Surrogate-model predictions

1. YAg (100) grown on NaHoS₂ (10-14): estimated r2SCAN+rVV10 (remark: this method failed a lab check: work of separation) work of separation 1.54 J/m²
2. CsBr (110) grown on Te₂O₅ (001): estimated r2SCAN+rVV10 work of separation 0.39 J/m²
3. Ti₂Se (100) grown on GaAs (110): estimated r2SCAN+rVV10 (remark: this method failed a lab check: work of separation) work of separation 1.91 J/m²
4. Ga (100) grown on BaMg₂P₂ (0001): estimated r2SCAN+rVV10 (remark: this method failed a lab check: work of separation) work of separation 1.08 J/m²
5. AlP (100) grown on BaSrTi₂O₆ (110) [perovskite (100)]: estimated r2SCAN+rVV10 work of separation 1.85 J/m²
6. W₂B (101) grown on Y₄C₅ (110): estimated r2SCAN+rVV10 work of separation 3.14 J/m²
7. Ni (110) grown on ScTaO₄ (010): estimated r2SCAN+rVV10 (remark: this method failed a lab check: work of separation) work of separation 1.45 J/m²
8. P4mm PbTiO3(100) on P63/mmc BN(0001): estimated r2SCAN+rVV10 work of separation 0.43 J/m²
9. HfB₁₂ (111) grown on TiGe₂ (010): estimated r2SCAN+rVV10 work of separation 3.39 J/m²
10. FeNi₃ (100) grown on BaPd (010): estimated r2SCAN+rVV10 work of separation 1.82 J/m²
11. ZrB₁₂ (100) grown on MgIn₂S₄ (100): estimated r2SCAN+rVV10 (remark: this method failed a lab check: work of separation) work of separation 1.5 J/m²
12. P6222 NbGe2(0001) on R-3c InF3(0001): estimated r2SCAN+rVV10 (remark: this method failed a lab check: work of separation) work of separation 1.16 J/m²
13. C2/m Pt3Si(10-1) on Fd-3m Co3O4(110): estimated r2SCAN+rVV10 (remark: this method failed a lab check: work of separation) work of separation 2.24 J/m²
14. P4132 Nb3Al2C(110) on P63/m Nb3Se4(10-10): estimated r2SCAN+rVV10 work of separation 2.16 J/m²
15. Pt₂Si (112) grown on HfGeTe₄ (010): estimated r2SCAN+rVV10 (remark: this method failed a lab check: work of separation) work of separation 0.85 J/m²
16. P63mc ZnS(10-10) [4H polytype] on Pm-3m KMgF3(100): estimated r2SCAN+rVV10 work of separation 0.44 J/m²